Rough figures, taken from calculations and perturbed at random

Crystal	Symmetry	Case	Theory	Result
HfO2	Pca21	W migration by the interstitial mechanism, polar orthorhombic, charge +6	approximate r2SCAN	[0 0 1] migration barrier 2.41 eV
wurtzite GaN	-	(B_Ga–Fe_Ga) defect complex	approximate HSE06	pair binding energy (energy cost of separating the pair) for neutral pair from neutral constituents 0.2 eV